Estimates, from a fitted model

# ML-estimated shear modulus [GPa]; ML-estimated Debye characteristic temperature [kelvin]; ML-estimated formation energy [eV/atom]
TaC0.9016N0.0784, 214, 568, -0.75
Ba7Ta3B3Ag6O22, 35.7, 274, -2.5
MoPdV, 78, 363, -0.13
Ti2.8Co2Sn0.2, 71, 430, -0.37
Cl3Co, 13.6, 228, -0.9
HoPdSi4, 62, 414, -0.56
Dy2Zr2O7, 92, 517, -3.8
Zr2MnB6, 199, 845, -0.80
CuGa2O4, 70, 517, -1.9
Zr0.85Ti0.15O2, 88, 574, -3.7
orthorhombic VCl5 (Pnma), 5.7, 170, -1.1
AgPdBr3O9, 12.1, 206, -0.11
ZnSb0.6Bi0.4, 24.9, 194, -0.06
BaNdO(BO3), 42.1, 356, -3.4
MnGaAu2, 22.7, 166, -0.25
LaCu4P2, 51, 333, -0.58
NbTiFe, 65, 385, -0.20
CrB12, 216, 1210, -0.14
BiMn2O2(AsO4), 35.4, 332, -1.7
TiNi1.52Al4.6Ga0.4, 79, 546, -0.50
Zr0.98Ni0.02, 32.6, 256, -0.07
Na2Au(IO3)5, 15.2, 221, -0.57
H3AlPN, 15.5, 397, -0.41
NbSb0.723Ir0.241, 66, 274, -0.43